Surrogate-model predictions

Task: estimate the surrogate r2SCAN+rVV10 result for body-centered tetragonal In (110)/tetragonal BaNb7O9 (001).
Answer: work of separation 0.8 J/m^2

Task: estimate the surrogate r2SCAN+rVV10 result for the CuZn (110)/CaTiO3 (100) interface (remark: this method failed a lab check: a work of adhesion's change between two substrates).
Answer: work of separation 0.9 J/m^2

Task: estimate the surrogate r2SCAN+rVV10 result for the Ce (001)/YTaO4 (010) interface (remark: this method failed a lab check: a work of adhesion's change between two substrates).
Answer: work of separation 1.4 J/m^2

Task: estimate the surrogate r2SCAN+rVV10 result for cubic Ir (100)/rhombohedral La4Ti3O12 (01-12) (remark: this method failed a lab check: work of separation).
Answer: work of separation 1.4 J/m^2

Task: estimate the surrogate r2SCAN+rVV10 result for orthorhombic SrNbO3 (010)/orthorhombic Cr3C2 (001).
Answer: work of separation 3.6 J/m^2

Q: What does surrogate r2SCAN+rVV10 give for tetragonal CuAl2 (110)/tetragonal MnPd (110)?
A: The work of separation is 3.1 J/m^2.

Task: estimate the surrogate r2SCAN+rVV10 result for cubic SrN2O6 (100)/tetragonal K2MgH4 (001).
Answer: work of separation 0.3 J/m^2

Q: What does surrogate r2SCAN+rVV10 give for the RuAl (110)/baddeleyite-structured ZrO2 (−111) interface (remark: this method failed a lab check: a work of adhesion's change between two substrates)?
A: The work of separation is 1.5 J/m^2.

Q: What does surrogate r2SCAN+rVV10 give for Pt(001) on HfSiO4(101) (zircon structure) (remark: this method failed a lab check: a work of adhesion's change between two substrates)?
A: The work of separation is 1.5 J/m^2.

Q: What does surrogate r2SCAN+rVV10 give for tetragonal Nb5Ge3 (110)/β-TeO3 (01-12) (remark: this method failed a lab check: work of separation)?
A: The work of separation is 6.7 J/m^2.

Task: estimate the surrogate r2SCAN+rVV10 result for Cmcm CaSO4(001) on R-3m BaGeF6(11-20).
Answer: work of separation 0.4 J/m^2

Q: What does surrogate r2SCAN+rVV10 give for hcp Os (0001)/rhombohedral Bi3Se4 (0001)?
A: The work of separation is 2.3 J/m^2.

Task: estimate the surrogate r2SCAN+rVV10 result for cubic Fe3O4 (110)/cubic InAs (110) (remark: this method failed a lab check: work of separation).
Answer: work of separation 1 J/m^2

Q: What does surrogate r2SCAN+rVV10 give for tetragonal PdHg (101)/orthorhombic HfSi2 (001)?
A: The work of separation is 2.4 J/m^2.

Task: estimate the surrogate r2SCAN+rVV10 result for rutile RuO2 (100)/rock-salt LuN (100) (remark: this method failed a lab check: work of separation).
Answer: work of separation 1.6 J/m^2

Task: estimate the surrogate r2SCAN+rVV10 result for Pnma Ni2Ge(101) on R-3m Sb(0001).
Answer: work of separation 1.4 J/m^2

Q: What does surrogate r2SCAN+rVV10 give for trigonal Sm2O2S (01-11)/α-Li3N (10-10)?
A: The work of separation is 0.9 J/m^2.

Task: estimate the surrogate r2SCAN+rVV10 result for fcc Al (110)/cubic Co2MnGa (110).
Answer: work of separation 3.5 J/m^2

Task: estimate the surrogate r2SCAN+rVV10 result for the Ni (001)/Si-ended Mo5Si3 (110) interface (remark: this method has passed no lab check, and failed one on pairs that react).
Answer: work of separation 4.6 J/m^2

Task: estimate the surrogate r2SCAN+rVV10 result for Pmn21 WTe2(001) on R-3m MoB2(01-12).
Answer: work of separation 1.2 J/m^2

Q: What does surrogate r2SCAN+rVV10 give for monoclinic CoGe (100)/M-LiTa3O8 (110) (remark: this method failed a lab check: work of separation)?
A: The work of separation is 0.7 J/m^2.

Task: estimate the surrogate r2SCAN+rVV10 result for Pm-3m LiTl(100) on Pmc21 ScAlN2(110) [wurtzite (10-10)] (remark: this method failed a lab check: work of separation).
Answer: work of separation 1.5 J/m^2

Task: estimate the surrogate r2SCAN+rVV10 result for rhombohedral Ni3S2 (10-11)/cubic SrHg (110).
Answer: work of separation 1.6 J/m^2

Q: What does surrogate r2SCAN+rVV10 give for P63/mmc Ru(10-10) on Pnnm CuSe2(101)?
A: The work of separation is 3.2 J/m^2.

Q: What does surrogate r2SCAN+rVV10 give for cubic ZrN (100)/tetragonal ZnF2 (101) (remark: this method failed a lab check: work of separation)?
A: The work of separation is 1.7 J/m^2.

Task: estimate the surrogate r2SCAN+rVV10 result for bcc Na (100)/monoclinic TaSb2 (001).
Answer: work of separation 1.4 J/m^2

Q: What does surrogate r2SCAN+rVV10 give for Pm-3m FeRh(100) on Fm-3m Cu(100)?
A: The work of separation is 3.4 J/m^2.

Task: estimate the surrogate r2SCAN+rVV10 result for tetragonal Sn (110)/orthorhombic BaBr2 (001) (remark: this method failed a lab check: work of separation).
Answer: work of separation 0.4 J/m^2

Q: What does surrogate r2SCAN+rVV10 give for P63mc BeO(0001)A on R-3 MgPdF6(01-12)?
A: The work of separation is 0.7 J/m^2.

Task: estimate the surrogate r2SCAN+rVV10 result for Sr(111) on V2C(110) (ζ-Fe2N structure) (remark: this method has passed no lab check, and failed one on pairs that react).
Answer: work of separation 2.1 J/m^2

Q: What does surrogate r2SCAN+rVV10 give for Fm-3m SrF2(110) on P4mm PbTiO3(210)?
A: The work of separation is 1 J/m^2.

Q: What does surrogate r2SCAN+rVV10 give for F-43m ZnSe(110) on P-4m2 HgCdTe2(100) [zincblende (110)]?
A: The work of separation is 0.2 J/m^2.